Values estimated by a neural network (not simulated directly).

orthorhombic NdInTeO6 (space group Pmc21)
functional: ML-DFT-r2SCAN
hole mass: 6.4 m_e

CaC4H4O4·4H2O (space group P-1)
functional: ML-r²SCAN+U+rVV10
hole mass: 8.3 m_e

rhombohedral Cs4CaBr6 (space group R-3c)
functional: ML-r²SCAN+rVV10
hole mass: 9.3 m_e

orthorhombic FrGdZnS3 (space group Cmcm)
functional: ML-r²SCAN+rVV10
hole mass: 1.17 m_e

cubic Ag3Ge2Si3P6 (space group I-43m)
functional: ML-r²SCAN+rVV10
hole mass: 0.56 m_e

KLiCs2I4 (space group P2/m)
functional: ML-r²SCAN+rVV10
hole mass: 2.31 m_e

orthorhombic BaCe2O4 (space group Pnma)
functional: ML-r²SCAN+U
hole mass: 31.5 m_e

monoclinic Sm3TaO7 (space group Pm)
functional: ML-DFT-r2SCAN
hole mass: 2.98 m_e

rhombohedral ZrSb(AsO4)3 (space group R3c)
functional: ML-DFT-r2SCAN
hole mass: 6.9 m_e

monoclinic C13H10IN3O7 (space group Pc)
functional: ML-r²SCAN+rVV10
hole mass: 7.5 m_e

trigonal ordered Rb1.5Na0.5GaH3 (space group P-3m1)
functional: ML-r²SCAN+rVV10
hole mass: 1.06 m_e

monoclinic HfCrIn4Sb2O16 (space group Pm)
functional: ML-r²SCAN+U
hole mass: 2.90 m_e